AcGaO3 (space group I4/mcm), temperature: 300; ML-r2SCAN; κ_L (avg., isotopically pure, 300 K, r2SCAN-BTE) 5.1 W/(m·K)
HfNi2Ga/H-terminated diamond(001) Schottky junction; ML-r2SCAN; interfacial energy γ 1.68 J/m^2